Machine-learning estimates, not calculations

With ML-predicted r2SCAN+rVV10, we obtain for La(111) on CeO2(111) (fluorite structure) (remark: this method failed a lab check: a work of adhesion's change between two substrates) a reversible work per unit area to separate the interface into two free surfaces of 2.55 J m-2.